# Properties predicted by machine learning for real and hypothetical materials (not calculations)

We ran ML-DFT-r2SCAN on the (10-1) surface of Li2GeO3 (C2/c) and found that its r2SCAN-calculated oxygen adsorption energy ΔE_O is 3.08 eV.
When the (110) surface of Ba2Sc9Cu3Ag (F-43m) is calculated with ML-RPBE, the RPBE ΔE$_{ads}$(*O) is -3.44 eV.
When the (10$\bar{1}$4) face of rhombohedral HfAl$_{8}$C$_{7}$ (R3m) is calculated with an ML model of the study of adsorption in HSE06+D4 (starting from r2SCAN+rVV10's structures), the HSE06+D4 adsorption energy of sulfur is -2.10 eV.
We ran an ML model of the study of adsorption in HSE06+D4 (starting from r2SCAN's structures) on the (010) face of orthorhombic Ti$_{3}$IrN (Cmcm) and found that its HSE06+D4 adsorption energy of hydrogen is -1.12 eV.
We ran an ML model of the study of adsorption in HSE06+D4 (starting from r2SCAN's structures) on the (100) face of cubic ordered In$_{0.75}$Al$_{0.25}$ (Pm$\bar{3}$m) and found that its HSE06+D4 adsorption energy of hydrogen is 0.26 eV.
We ran ML-RPBE on the (111) surface of CaNiTe (F-43m) and found that its RPBE ΔE$_{ads}$(*H) is -0.67 eV.
We ran ML-DFT-r2SCAN on the (101) face of monoclinic CoGaAl$_{2}$ (C2/m) and found that its r2SCAN-calculated nitrogen adsorption energy ΔE_N is -0.82 eV.
We ran ML-DFT-r2SCAN on the (11-23) face of Bi3LaO13RuSb (P-31c, no. 163) and found that its r2SCAN-calculated hydrogen adsorption energy ΔE_H is -1.81 eV.
We ran ML-RPBE on the (210) surface of CsCoCl3·2H2O (Pcca) and found that its RPBE ΔE$_{ads}$(*N) is 2.65 eV.
When the (001) face of tetragonal Ca$_{3}$NbPd$_{12}$ (P4/mmm) is calculated with an ML model of the study of adsorption in HSE06+D4 (starting from r2SCAN's structures), the HSE06+D4 adsorption energy of nitrogen is 0.23 eV.
When the (111) face of orthorhombic PTe$_{3}$ (Cmcm) is calculated with an ML model of the study of adsorption in HSE06+D4 (starting from r2SCAN's structures), the HSE06+D4 adsorption energy of nitrogen is 1.14 eV.
We ran ML-DFT-r2SCAN on the (001) surface of Cu8GeSi3O16 (C222) and found that its r2SCAN-calculated oxygen adsorption energy ΔE_O is 2.97 eV.
When the (10$\bar{1}$0) face of hexagonal Ba$_{2}$B$_{3}$C$_{15}$ (P6$_{3}$/mmc) is calculated with ML-RPBE, the RPBE-calculated adsorption energy E$_{ads}$ for CO is -1.12 eV.
When the (111) face of orthorhombic TaGaC (Pma2) is calculated with ML-DFT-r2SCAN, the r2SCAN-calculated carbon adsorption energy ΔE_C is 2.16 eV.
When the (100) face of tetragonal Ir$_{2}$Be$_{2}$Mo (I4/mmm) is calculated with ML-DFT-r2SCAN, the r2SCAN-calculated oxygen adsorption energy ΔE_O is -1.79 eV.
When the (0001) face of rhombohedral HfCl (R$\bar{3}$m) is calculated with ML-RPBE, the RPBE ΔE$_{ads}$(*H) is 0.35 eV.
We ran an ML model of the study of adsorption in HSE06 (starting from r2SCAN's structures) on the (02$\bar{1}$) face of triclinic CH$_{6}$N$_{6}$O$_{5}$ (P$\bar{1}$) and found that its fluorine adsorption energy calculated with the HSE06 hybrid functional is 1.39 eV.
We ran an ML model of the study of adsorption in HSE06+D4 (starting from r2SCAN's structures) on the (001) face of monoclinic Pt$_{3}$InGa$_{2}$ (P2$_{1}$/m) and found that its HSE06+D4 adsorption energy of hydrogen is -0.42 eV.
We ran ML-BEEF-vdW, on RPBE's structures on the (01$\bar{1}$3) face of trigonal TiPt$_{3}$ (P3m1) and found that its H adsorption energy (BEEF-vdW) is -0.46 eV.
We ran ML-RPBE on the (3-10) surface of Bi2Si2O7 (P-1) and found that its RPBE ΔE$_{ads}$(*O) is 2.98 eV.
When the (110) face of orthorhombic ordered GeTe$_{0.75}$S$_{0.25}$ (Fdd2) is calculated with an ML model of the study of adsorption in HSE06 (starting from r2SCAN+rVV10's structures), the CO adsorption energy (HSE06) is -0.11 eV.
We ran ML-RPBE on the (103) face of tetragonal RhFePt (I4mm) and found that its RPBE ΔE$_{ads}$(*H) is -0.42 eV.
When the (012) surface of BaS9 (Fmm2) is calculated with an ML model of the study of adsorption in HSE06+D4 (starting from r2SCAN+rVV10's structures), the HSE06-D4 adsorption energy of CO is -0.31 eV.
When the (100) face of tetragonal Zn$_{5}$In$_{2}$Sn$_{2}$Rh$_{2}$Au$_{10}$ (P4mm) is calculated with an ML model of the study of adsorption in HSE06+D4 (starting from r2SCAN's structures), the HSE06+D4 adsorption energy of oxygen is 1.07 eV.
We ran an ML model of the study of adsorption in HSE06 (starting from r2SCAN's structures) on the (031) face of orthorhombic Ca$_{3}$Au$_{4}$Mg$_{7}$ (Immm) and found that its CO adsorption energy (HSE06) is -0.67 eV.
When the (111) face of cubic Hg$_{3}$BeTe$_{4}$ (P$\bar{4}$3m) is calculated with ML-RPBE, the RPBE ΔE$_{ads}$(*H) is 0.87 eV.
We ran an ML model of the study of adsorption in HSE06 (starting from r2SCAN's structures) on the (10$\bar{1}$0) face of hexagonal LiNiTiTaN$_{2}$S$_{2}$ (P6$_{3}$mc) and found that its hydrogen adsorption energy calculated with the HSE06 hybrid functional is -0.66 eV.
We ran ML-RPBE on the (102) face of tetragonal ordered AlSb$_{0.75}$As$_{0.25}$ (I$\bar{4}$2m) and found that its RPBE ΔE$_{ads}$(*H) is 0.58 eV.
When the (11$\bar{2}$3) face of rhombohedral LiGe$_{3}$AsTe$_{5}$ (R3m) is calculated with an ML model of the study of adsorption in HSE06 (starting from r2SCAN's structures), the sulfur adsorption energy calculated with the HSE06 hybrid functional is 0.17 eV.
When the (001) face of tetragonal Ru$_{2}$FePt$_{2}$Ag$_{2}$ (I4/mmm) is calculated with ML-DFT-r2SCAN, the r2SCAN-calculated fluorine adsorption energy ΔE_F is 0.19 eV.
When the (100) face of cubic NiZrMo$_{3}$O$_{12}$ (P2$_{1}$3) is calculated with an ML model of the study of adsorption in HSE06 (starting from r2SCAN's structures), the OH adsorption energy (HSE06) is 1.64 eV.
We ran ML-RPBE on the (001) surface of ReMn3N2 (P4/nmm) and found that its RPBE ΔE$_{ads}$(*H) is 0.09 eV.